Machine-learning estimates, not calculations

ML-HSE06 gives a complex of Sr substituting for Al and a Cu_i interstitial in α-Al2O3 (R-3c) a charge-neutral pair binding energy of 7.29 eV.

ML-HSE06 gives Ga on Si's site next to interstitial N in 4H-SiC a Fermi-level-dependent binding energy at the valence band's top of 1.15 eV.